Estimates for ideal, clean interfaces

Im-3m Ta(110) on I4/mcm Mo2B(001) was studied in ML-predicted r2SCAN+rVV10, where its work of separation equals 5.64 J m⁻².
ZrGe(010) grown on FeNi3(100) was studied in ML-predicted r2SCAN+rVV10, where its work of separation equals 3.94 J m⁻².
Cmc21 MoP2(111) on R-3m RbLaO2(0001) was studied in ML-predicted r2SCAN+rVV10 (remark: this method failed a lab check: work of separation), where its work of separation equals 0.39 J m⁻².
Within ML-predicted r2SCAN+rVV10, C2/m AlNbO4(001) on P2/c ScTaO4(11-1) is found to have a work of separation of 1.35 J m⁻².